AlF40Ga7Si7Sn (C2/c, no. 15) by ML-r2SCAN and HSE06 → εs 11.5
Sr2WO5 (P2/m) by ML-r2SCAN → εs 24.2
MoO6Zn3 (Pnma, no. 62) by ML-r2SCAN → εs 24.6
GdNdO15P4W (P-1, no. 2) by ML-r2SCAN and HSE06 → εs 9.3
BeO3S (Pnma, no. 62) by ML-r2SCAN → εs 6.28
CdLi2S4Sn (I-4, no. 82) by ML-r2SCAN → εs 7.6
Bi6LaNbO13 (C2, no. 5) by ML-r2SCAN → εs 50.6
B6O18SnSr6Zn (R-3, no. 148) by ML-r2SCANh → εs 10.3
BiZn2VO6 (P1) by ML-r2SCAN → εs 14.6
Br6Cs4Tl (R-3, no. 148) by ML-r2SCAN and r2SCAN+rVV10 → εs 6.9
F22Sr5Zr3 (P2_12_12, no. 18) by ML-r2SCAN → εs 10.1
Al2P4SiZn (Cm, no. 8) by ML-r2SCAN → εs 10.5